Formula; Symmetry; Case; Functional; Result
Cs3KNbGaIrO8; P21; -; ML-r2SCAN; mean electron mass 21.8 m_e
PdRbF5; C2/c; -; ML-r2SCAN; bulk modulus 25.3 GPa
Ni5Al3; I4/mmm; (100) face; ML-r2SCAN; surface energy 2.26 J/m2
Ca5Ga3Ru2O15; P4/mnc; -; ML-r2SCAN; plasma frequency 0.80 eV